{"compound": "Ca2 O10 Sc2 Ta3", "space_group": "I4/mmm, No. 139", "method": "ML-r²SCAN", "elastic constant C13 [GPa]": 103}
{"compound": "Br4 C2 Gd3 La1", "space_group": "Cmcm, No. 63", "method": "ML-r2SCAN+rVV10", "vibrational free energy at 50 K [meV per atom]": 31.6}
{"compound": "Cu2 Ni1 Sr8", "space_group": "P2/m, No. 10", "method": "ML-r2SCAN+rVV10", "ρλ along the worst axis [×10⁻¹⁶ Ω m²]": 49.0}
{"compound": "Eu3Zn2P4", "space_group": "C2/m", "method": "ML-r2SCAN+rVV10", "incompressibility K [GPa]": 61}